A fitted model's guesses for real and hypothetical materials.

ML-r²SCAN+U predicts that Fe4O3F5 (Cmcm) has a lattice vibrational free energy at 200 K of 47.2 meV/atom.
ML-r2SCAN predicts that Na3TaO4 (I-43m) has a lattice vibrational free energy at 200 K of 47.9 meV/atom.
ML-r2SCAN gives CsKCN2 (P1) a lattice vibrational free energy at 200 K of 46.4 meV/atom.
ML-r2SCAN gives CaSc2Se3 (Immm) a lattice vibrational free energy at 200 K of 5.8 meV/atom.
ML-r2SCAN gives Mn9Nb3AsC3 (Immm) a lattice vibrational free energy at 200 K of 35.9 meV/atom.
ML-r²SCAN+rVV10 gives Ca5CrN5 (C2/m) a lattice vibrational free energy at 200 K of 52.1 meV/atom.
ML-r2SCAN predicts that Y8Al15ZnCu7 (I422) has a lattice vibrational free energy at 200 K of 16.7 meV/atom.
ML-r2SCAN gives BaCaCdSi2O7 (P21) a lattice vibrational free energy at 200 K of 61.5 meV/atom.
ML-r²SCAN+U+rVV10 predicts that NaCaUBr6 (P-31c) has a lattice vibrational free energy at 200 K of -20.3 meV/atom.
ML-r2SCAN predicts that BaAg2TiSe4 (I222) has a lattice vibrational free energy at 200 K of -16.9 meV/atom.
ML-r²SCAN+U gives Ba6Ti2Sn4As2O21 (Pm) a lattice vibrational free energy at 200 K of 42.9 meV/atom.
ML-r²SCAN+U gives SO (R-3m) a lattice vibrational free energy at 200 K of 52.0 meV/atom.
ML-r2SCAN predicts that CaAg2Si2 (I4/mmm) has a lattice vibrational free energy at 200 K of 9.9 meV/atom.
ML-r²SCAN+rVV10 gives Cs2AgBiCl6 (Fm-3m) a lattice vibrational free energy at 200 K of -27.5 meV/atom.
ML-r2SCAN predicts that CaGa2P2 (P6_3/mmc) has a lattice vibrational free energy at 200 K of 21.7 meV/atom.
ML-r2SCAN gives BaAg2VPo4 (I222) a lattice vibrational free energy at 200 K of -37.4 meV/atom.
ML-r2SCAN predicts that YbV12As2P2Rh4 (I4/mmm) has a lattice vibrational free energy at 200 K of 22.8 meV/atom.
ML-r²SCAN+U predicts that FeTeO3 (P-1) has a lattice vibrational free energy at 200 K of 44.9 meV/atom.
ML-r2SCAN gives Ca3BCNBr2 (Pnma) a lattice vibrational free energy at 200 K of 40.3 meV/atom.
ML-r2SCAN gives Ba2NaY2AgTe4S2 (P21/c) a lattice vibrational free energy at 200 K of -12.9 meV/atom.
ML-r2SCAN predicts that SrAuCl6 (P-1) has a lattice vibrational free energy at 200 K of -1.2 meV/atom.
ML-r²SCAN+U gives Li6CoOF6 (C2/m) a lattice vibrational free energy at 200 K of 53.4 meV/atom.
ML-r²SCAN+U gives Sr2CoNbO6 (Fm-3m) a lattice vibrational free energy at 200 K of 53.5 meV/atom.
ML-r²SCAN+rVV10 predicts that Ba2Bi2O2Te3 (C2/m) has a lattice vibrational free energy at 200 K of -9.3 meV/atom.